Surrogate-model predictions

estimated HSE06 run on monoclinic HfO2 (P21/c), Lu on Hf's site next to Mn on Hf's site finished: stabilization energy of the pair in Lu_Hf(-1) + Mn_Hf(-2) → Lu_Hf–Mn_Hf(-3) = -0.36 eV
ML-predicted HSE06 run on diamond cubic Si (Fd-3m), one N atom in an interstitial position directly beside a single Na interstitial finished: binding energy (positive if they attract) (between neutral defects) = 1.48 eV
ML-estimated HSE06 run on monoclinic ZrO2, Cd on the Zr sublattice next to Fe substituting for Zr (remark: shallow levels aren't counted) finished: transition level above valence band (-2/-3) = 1.76 eV
ML-r2SCAN run on SiO2 (P3221), N_O-V_O pair in the +3 charge state, α-quartz finished: migration barrier = 3.39 eV